Output of a DFT surrogate for known or invented materials (not simulated directly):

With ML-r²SCAN, we obtain for a (21-34) slab of rhombohedral CrGd6O12 in No. 148 an ESS − EV (filled surface states) of 0.402 eV.

Calculations on a (100) slab of cubic Cs3CoC6O12 in No. 202 with ML-r2SCAN+U yield an ESS − EV (filled surface states) of 0.186 eV.